{"formula": "C3Mn17Nb2Sc2", "sg": "C2/m", "case": "neutral Nb monovacancy, Nb-rich limit", "xc": "ML-r2SCAN", "net moment change [μ_B]": 1.24}
{"formula": "CaO3Sr2", "sg": "C2/c", "case": "neutral Ca monovacancy, Ca-rich limit", "xc": "ML-r2SCAN", "net moment change [μ_B]": 1.58}
{"formula": "PtSn6", "sg": "Cmcm", "case": "neutral Pt monovacancy, Pt-rich limit", "xc": "ML-r2SCAN", "net moment change [μ_B]": 0.00}
{"formula": "Cu7Pt", "sg": "Fm-3m", "case": "neutral Cu monovacancy, Cu-rich limit", "xc": "ML-r2SCAN", "net moment change [μ_B]": 0.00}
{"formula": "HfNi5Y4", "sg": "P4/mmm", "case": "neutral Y monovacancy, Y-rich limit", "xc": "ML-r2SCAN", "net moment change [μ_B]": 0.01}
{"formula": "BCuNi2", "sg": "C2/m", "case": "neutral Cu monovacancy, Cu-rich limit", "xc": "ML-r2SCAN", "net moment change [μ_B]": -0.01}
{"formula": "Cr4TeS8", "sg": "P63/mmc", "case": "neutral Cr vacancy, Cr-rich", "xc": "ML-r2SCAN", "net moment change [μ_B]": 0.51}
{"formula": "Y6Ir2Ru", "sg": "P-3m1", "case": "neutral Y vacancy, Y-rich", "xc": "ML-r2SCAN", "net moment change [μ_B]": 0.01}
{"formula": "O6Ru2Si", "sg": "P-421m", "case": "neutral Ru monovacancy, Ru-rich limit", "xc": "ML-r2SCAN", "net moment change [μ_B]": 1.51}
{"formula": "La6Ni2O", "sg": "Aem2", "case": "neutral La vacancy, La-rich", "xc": "ML-r2SCAN", "net moment change [μ_B]": 0.01}
{"formula": "SnTi3", "sg": "P4/mbm", "case": "neutral Ti monovacancy, Ti-rich limit", "xc": "ML-r2SCAN", "net moment change [μ_B]": 2.28}
{"formula": "Y4FeSi", "sg": "P4/mcc", "case": "neutral Si vacancy, Si-rich", "xc": "ML-r2SCAN", "net moment change [μ_B]": 0.05}
{"formula": "ordered SrHf0.5Ti0.5O3", "sg": "Fm-3m", "case": "neutral Ti monovacancy, Ti-rich limit", "xc": "ML-r2SCAN", "net moment change [μ_B]": 0.99}
{"formula": "SeV", "sg": "P63/mmc", "case": "neutral Se monovacancy, Se-rich limit", "xc": "ML-r2SCAN", "net moment change [μ_B]": 0.00}
{"formula": "CO8Si3", "sg": "I-42m", "case": "neutral Si monovacancy, Si-rich limit", "xc": "ML-r2SCAN", "net moment change [μ_B]": 0.10}
{"formula": "ordered LiTa0.25Nb0.75O3", "sg": "R3", "case": "neutral Ta monovacancy, Ta-rich limit", "xc": "ML-r2SCAN", "net moment change [μ_B]": 0.99}
{"formula": "ScAgO3", "sg": "Pnma", "case": "neutral O vacancy, O-rich", "xc": "ML-r²SCAN+U", "net moment change [μ_B]": 0.00}
{"formula": "CNb3Rh2", "sg": "P2/c", "case": "neutral Nb monovacancy, Nb-rich limit", "xc": "ML-r2SCAN", "net moment change [μ_B]": 0.01}
{"formula": "Cd7NiO8", "sg": "P4/mmm", "case": "neutral O monovacancy, O-rich limit", "xc": "ML-r²SCAN+U", "net moment change [μ_B]": 0.01}
{"formula": "Ge3LaRu", "sg": "I4mm", "case": "neutral La monovacancy, La-rich limit", "xc": "ML-r2SCAN", "net moment change [μ_B]": 0.01}
{"formula": "Ba7Hf7O32RaTi4Zr", "sg": "I-4", "case": "neutral Hf monovacancy, Hf-rich limit", "xc": "ML-r2SCAN", "net moment change [μ_B]": 0.30}
{"formula": "F6MnZr", "sg": "R-3", "case": "neutral F monovacancy, F-rich limit", "xc": "ML-r²SCAN+U", "net moment change [μ_B]": 1.02}
{"formula": "Li9Ca8La4Ta3Sn2O30", "sg": "P-1", "case": "neutral Ta vacancy, Ta-rich", "xc": "ML-r2SCAN", "net moment change [μ_B]": 1.00}
{"formula": "BaN14Nb8", "sg": "Pbam", "case": "neutral Ba monovacancy, Ba-rich limit", "xc": "ML-r2SCAN", "net moment change [μ_B]": 0.02}